Estimated by a model fitted to DFT

β-Ga2O3, Ga on O's site next to interstitial Ga by estimated HSE06 => pair binding energy for a Fermi level at mid-gap -0.44 eV
4H-SiC (P63mc), Au replacing a Si atom next to Sc replacing a Si atom by surrogate HSE06 => binding energy of the pair in charge state +1 0.39 eV
monoclinic HfO2, nearest-neighbor pair of Te at an O site and Sr at a Hf site by estimated HSE06 => binding energy (positive if they attract) (Sr_Hf(-2) + Te_O(+4) → Sr_Hf–Te_O(+2)) 3.08 eV
wurtzite ZnO, Re_Zn–V_Zn pair with charge -1 by ML-HSE06 => diffusion barrier 1.85 eV
HfZrO4 (Pc), Re at a Zr site next to a vacancy on the Zr site, an ordered alloy by estimated HSE06 (remark: shallow levels aren't counted) => E(-3/-4) − E_VBM 4.26 eV
alpha-Al2O3, interstitial Li next to interstitial O by ML-HSE06 => binding energy (positive if they attract) (Li_i(+1) + O_i(+1) → Li_i–O_i(+2)) -0.16 eV
crystalline InGaZnO4, with Ga and Zn ordered in rows, Ta_Zn substitution beside gallium at a zinc site by estimated HSE06 (remark: shallow levels aren't counted) => position of the +3/+2 level above the VBM 2.38 eV
zinc-blende AlAs, nearest-neighbour configuration of the C_As substitutional defect and the F interstitial by ML-predicted HSE06 (remark: shallow levels aren't counted) => transition level above valence band (0/-2) 1.22 eV
zinc-blende GaAs, Cu on Ga's site next to interstitial Ni by ML-estimated HSE06 (remark: shallow levels aren't counted) => thermodynamic charge transition level (-1/-2) from the valence band 0.88 eV
zinc-blende SiGe (F-43m), H_i defect next to the Fe_Ge substitutional defect, an ordered alloy by estimated HSE06 => E_B (neutral) 0.93 eV
Si2N2O (Cmc21), manganese replacing a silicon atom beside carbon at an oxygen site by estimated HSE06 => binding energy of the complex formed via C_O(-2) + Mn_Si(-2) → C_O–Mn_Si(-4) -2.28 eV
rock-salt MgO, 1NN complex of Nb at a site normally held by Mg with an empty Mg lattice site by ML-estimated HSE06 => binding energy of the neutral pair 9.21 eV
silicon, Ag on Si's site next to Sb on Si's site by ML-HSE06 => fixed-charge binding energy for Ag_Si(0) + Sb_Si(+1) → Ag_Si–Sb_Si(+1) 0.32 eV
rutile SnO2, complex of a single Si atom replacing Sn and the Si_Sn substitutional defect at nearest-neighbour separation by estimated HSE06 => binding energy for E_F pinned at the conduction band's bottom 0.27 eV
germanium, complex of Au substituting for Ge and a Ge vacancy by surrogate HSE06 => binding energy for E_F pinned at the conduction band's bottom 1.07 eV
molybdenite (MoS2) (P63/mmc), F-on-S substitution adjacent to Zn substituting for Mo by ML-HSE06 => binding energy for F_S(0) + Zn_Mo(-2) → F_S–Zn_Mo(-2) 1.57 eV